Neural-network predictions for possibly hypothetical materials (not first-principles results):

Task: estimate the ML-r2SCAN result for Al₃BeCo (space group I4̄2m).
Answer: plasma frequency ωp 3.31 eV

Q: What does ML-HSE06 give for the (01-12) surface of DyBiSe3 (space group R3m) (from the bulk band edges) (remark: 4f levels left out)?
A: The VBM depth below vacuum is 5.54 eV.

Q: What does ML-r2SCAN give for HfW2 on Cd2SeTe(001)?
A: The interface energy E_int is 0.66 J/m2.

Task: estimate the ML-r2SCAN result for the Y₂Zn₁₁Ge₂Rh (110) surface (space group C2/m).
Answer: surface formation energy 1.10 J/m2

Q: What does ML-HSE06 give for BaLu2O4 (space group Fd-3m)?
A: The ε∞ is 3.54.

Task: estimate the ML-r2SCAN+rVV10 result for the YTe₃ (102) surface (space group P4/mmm).
Answer: surface formation energy 0.40 J/m2

Task: estimate the ML-r2SCAN result for a dilute Cu dopant in W.
Answer: ΔH_sol (elemental solute reference) 1.63 eV

Task: estimate the ML-r2SCAN+rVV10 result for MgZn2Hg2Se5 (space group P21/c).
Answer: hole effective mass mh* 0.81 m_e